{"formula": "Ba3Tb4O9", "sg": "P2_1, no. 4", "xc": "ML-r2SCAN meta-GGA", "effective mass of electrons along the crystallographic c axis [m₀]": 0.63}
{"formula": "Ge3ZnBr8", "sg": "P2/c, no. 13", "xc": "ML-r2SCAN+rVV10", "effective mass of electrons along the crystallographic c axis [m₀]": 1.10}